Estimates for ideal, clean interfaces

[ML-predicted r2SCAN+rVV10] Ge2ON2(110) [Cmc2_1] with a WC(11-20) [P-6m2] overlayer (remark: this method failed a lab check: work of separation): work of separation = 3.41 J/m²
[ML-predicted r2SCAN+rVV10] I4/mcm V5Si3(100) on Pm-3m LaCd(110): work of separation = 2.74 J/m²
[ML-predicted r2SCAN+rVV10] AuSn4(110) [Ccce] with a PrPt2(111) [Fd-3m] overlayer: work of separation = 2.48 J/m²
[ML-predicted r2SCAN+rVV10] BaS3(100) [P-42_1m] with a MnPt(110) [P4/mmm] overlayer (remark: this method failed a lab check: work of separation): work of separation = 2.05 J/m²
[ML-predicted r2SCAN+rVV10] Al(100) [Fm-3m] with a MoB(001) [I4_1/amd] overlayer: work of separation = 3.26 J/m²
[ML-predicted r2SCAN+rVV10] Pd(001) on NiGe(210) (MnP structure) (remark: this method has passed no lab check, and failed one on pairs that react): work of separation = 3.45 J/m²
[ML-predicted r2SCAN+rVV10] ZrB12(100) [Fm-3m] with a PrPt2(100) [Fd-3m] overlayer: work of separation = 3.84 J/m²
[ML-predicted r2SCAN+rVV10] Ba(110) on GeO2(110) (rutile structure) (remark: this method failed a lab check: a work of adhesion's change between two substrates): work of separation = 2.08 J/m²
[ML-predicted r2SCAN+rVV10] I4/mcm Hf2Ge(112) on Fm-3m Ir(111): work of separation = 4.85 J/m²
[ML-predicted r2SCAN+rVV10] Fm-3m Al(100) on P4/nmm CaHI(001) (remark: this method failed a lab check: work of separation): work of separation = 0.21 J/m²
[ML-predicted r2SCAN+rVV10] Ba2ZrO4(001) [I4/mmm] with a ScNiBi(110) [F-43m] overlayer: work of separation = 1.24 J/m²
[ML-predicted r2SCAN+rVV10] Fd-3m SrPd2(111) on Fm-3m Al(110): work of separation = 2.32 J/m²